Learned estimates of DFT results (not simulated directly):

Compound & Symmetry & Theory & Remark & Result \\
\hline
Ga$_{49}$Co$_{3}$Os$_{12}$Sr$_{4}$ & #148 & ML-PBEsol & - & K$_{0}$ 114 GPa \\
GaSb/In0.375Ga0.625As0.4375Sb0.5625 on AlAs(001) & - & ML-HSE06+SOC & this method failed a lab check & valence band offset E$_{v}$(GaSb) − E$_{v}$(In$_{0.375}$Ga$_{0.625}$As$_{0.4375}$Sb$_{0.5625}$) 0.3 eV \\
Zr2Te4O11Cl2 & P-1 & ML-r2SCAN & - & isotope-pure κ$_{ph}$ at room temperature, averaged over directions (BTE, r2SCAN) 1.3 W/(m K) \\
Hg$_{x}$Mg$_{1-x}$Te (x = 0.625)/InSb interface on a (110) CdTe substrate & - & ML-HSE06+SOC & this method failed a lab check & conduction band offset E$_{c}$(InSb) − E$_{c}$(Hg$_{0.625}$Mg$_{0.375}$Te) -0.1 eV \\